Surrogate-model predictions

surrogate HSE06 gives a nearest-neighbor pair of a vacancy on the Zr site and Sc at a Zr site in monoclinic ZrO2 in P21/c a binding energy (positive if they attract) (Fermi level at the host's own trapped hole's level) of -0.36 eV.
surrogate HSE06 gives Ag at a site normally held by C next to the Si_i defect in 4H-SiC a charge-neutral pair binding energy of 4.56 eV.
ML-estimated HSE06 gives the I_O-Ta_Hf pair in HfZrO4 in Pc (an ordered alloy) a stabilization energy of the pair in I_O(+1) + Ta_Hf(+1) → I_O–Ta_Hf(+2) of 0.16 eV.
estimated HSE06 predicts that the Se_O-Li_i pair in wurtzite ZnO in P63mc has a binding energy (attraction positive) for Se_O(0) + Li_i(+1) → Se_O–Li_i(+1) of 0.16 eV.
ML-HSE06 predicts that Ag on Ga's site next to N on O's site in β-Ga2O3 in C2/m has a reaction energy gain for Ag_Ga(+1) + N_O(+4) → Ag_Ga–N_O(+5) of 1.96 eV.
ML-estimated HSE06 gives an extra, interstitial Fe atom beside a Ga atom occupying an Al site in corundum (Al2O3) a binding energy (positive if they attract) (Ga_Al(0) + Fe_i(+2) → Ga_Al–Fe_i(+2)) of 0.13 eV.
ML-HSE06 predicts that a complex of Ga replacing a Sr atom and a F_i interstitial in tetragonal SrTiO3 has a binding energy of the pair in charge state 0 of 0.32 eV.
ML-predicted HSE06 predicts that an interstitial Co atom and a vacant O site side by side in hafnon (HfSiO4) has a binding energy (positive if they attract) (Fermi level at mid-gap) of 1.11 eV.
estimated HSE06 gives a nearest-neighbor pair of an extra, interstitial Ni atom and a Mg_Hf substitution in monoclinic HfO2 in P21/c a binding energy associated with Mg_Hf(-2) + Ni_i(+1) → Mg_Hf–Ni_i(-1) of 1.34 eV.
ML-predicted HSE06 predicts that the N interstitial immediately neighbouring an interstitial Na atom in zinc-blende AlAs has a binding energy evaluated at the conduction band's bottom of 0.84 eV.
ML-estimated HSE06 predicts that C replacing an O atom next to Mo substituting for Sn in α-SnO in P4/nmm has a binding energy of the 0 complex of 0.5 eV.
surrogate HSE06 gives the Cd-on-Si substitution in the first coordination shell of the As_Si substitutional defect in α-quartz SiO2 a fixed-charge binding energy (q = 0) of 1.56 eV.
ML-estimated HSE06 gives the In_Al substitutional defect and Ca occupying one Al site side by side in wurtzite AlN a binding energy, neutral complex from neutral partners of -0.05 eV.
estimated HSE06 gives the Si_S-Be_i pair in 2H-MoS2 in P63/mmc a binding energy (positive if they attract) (Si_S(-1) + Be_i(+2) → Si_S–Be_i(+1)) of 1.57 eV.
ML-predicted HSE06 predicts that the first-neighbour pair formed by Li on the Zn sublattice and the Ta_In substitutional defect in crystalline InGaZnO4, with Ga and Zn ordered in rows has a binding energy (positive if they attract) (between neutral defects) of 3.13 eV.
ML-estimated HSE06 predicts that a complex of Ga replacing a N atom and a N interstitial in wurtzite GaN has a binding energy for all-neutral constituents of 2.04 eV.
surrogate HSE06 predicts that the Sr_In-H_i complex in cubic In2O3 has a reaction energy gain for Sr_In(0) + H_i(+1) → Sr_In–H_i(+1) of 0.44 eV.
surrogate HSE06 predicts that substitutional La on the Sn site as a nearest neighbour of Y at a site normally held by Sn in rutile SnO2 has an association energy for La_Sn(0) + Y_Sn(0) → La_Sn–Y_Sn(0) of 0.76 eV.
ML-estimated HSE06 gives the 1NN complex of substitutional Ca on the Cu site with Na at a site normally held by Cu in cuprite Cu2O a binding energy (positive if they attract) (Ca_Cu(+1) + Na_Cu(0) → Ca_Cu–Na_Cu(+1)) of 0.19 eV.
surrogate HSE06 predicts that a vacant In site beside substitutional Cu on the In sublattice in CuAu-I ordered InGaAs2 in P-4m2 (an ordered alloy) has a neutral-state association energy of 0.71 eV.
estimated HSE06 gives the O-on-Ge substitution paired with a single Si atom replacing Ge at nearest-neighbour distance in alpha-Ge a complex binding energy for total charge -1 of 0.5 eV.
ML-predicted HSE06 predicts that P on Si's site next to interstitial H in silicon has a binding energy (attraction positive) for P_Si(+1) + H_i(+1) → P_Si–H_i(+2) of -0.48 eV.
ML-HSE06 gives Zn on Mg's site next to interstitial H in periclase (MgO) a defect-pair binding energy for Zn_Mg(+1) + H_i(+1) → Zn_Mg–H_i(+2) of -0.17 eV.
ML-predicted HSE06 predicts that a nearest-neighbor pair of a Ge vacancy and In substituting for Ge in quartz-type GeO2 has a binding energy (positive if they attract) (In_Ge(0) + v_Ge(0) → In_Ge–v_Ge(0)) of 1.99 eV.